Compound & Space group & Functional & Universal anisotropy index A^U \\
\hline
Ti5Be & Imm2 & ML-DFT (r2SCAN) & 0.33 \\
manganese palladium bismuth selenide MnPdBiSe$_{4}$ & Cm & ML-DFT (r2SCAN) & 1.50 \\
Ru3GaB & P63/mmc & ML-DFT (r2SCAN) & 0.39 \\
silver gadolinium fluoride Ag$_{7}$GdF$_{12}$ & R$\bar{3}$ & ML-DFT (r2SCAN) & 1.07 \\
Y-Rh-Co compound YRhCo$_{2}$ & R$\bar{3}$m & ML-DFT (r2SCAN) & 1.16 \\
Ta5Zn4Fe & P4/mmm & ML-DFT (r2SCAN) & 2.16 \\
LiRuSb & P4/nmm & ML-DFT (r2SCAN) & 1.11 \\
C11H17NO & C2 & ML-r2SCAN+rVV10 & 1.98 \\
Mg-Zn compound Mg$_{2}$Zn & I4/mcm & ML-DFT (r2SCAN) & 5.0 \\
LuSc8Al9O27 & P21 & ML-DFT (r2SCAN) & 0.094 \\
Zn$_{3}$Sb$_{2}$S$_{8}$ & P$\bar{4}$n2 & ML-DFT (r2SCAN) & 0.94 \\
titanium nickel gallium selenide Ti$_{2}$Ni$_{4}$GaSe & P4/mmm & ML-DFT (r2SCAN) & 2.57 \\
Pt$_{3}$TeO$_{8}$ & P6$_{3}$mc & ML-DFT (r2SCAN) & 3.6 \\
scandium titanium antimonide ScTi$_{3}$Sb$_{2}$ & I4mm & ML-DFT (r2SCAN) & 1.31 \\
VMnFe5Co & C2/m & ML-DFT (r2SCAN) & 0.69 \\
CaYAs$_{2}$Pd$_{6}$ & P4/nmm & ML-DFT (r2SCAN) & 0.41 \\
silver tin telluride AgSn$_{4}$Te$_{5}$ & I4/mmm & ML-r2SCAN+rVV10 & 2.30 \\
MgBiSbO$_{6}$ & P$\bar{3}$1c & ML-DFT (r2SCAN) & 0.32 \\
O$_{2}$SbTe$_{3}$ & P$\bar{3}$m1 & ML-r2SCAN+rVV10 & 6.4 \\
Pd$_{2}$Os$_{2}$NiCu$_{2}$O$_{12}$ & C2/m & ML-r2SCAN+U & 0.60 \\
Ba-La-Ag compound BaLa$_{2}$Ag$_{4}$ & Immm & ML-DFT (r2SCAN) & 0.53 \\
Mo$_{3}$PoS$_{8}$ & R$\bar{3}$m & ML-r2SCAN+rVV10 & 8.0 \\
Al$_{6}$P$_{2}$S$_{3}$O$_{3}$ & Cc & ML-r2SCAN+rVV10 & 0.85 \\
Mg-Ti-V-Au compound MgTiVAu & F$\bar{4}$3m & ML-DFT (r2SCAN) & 0.56 \\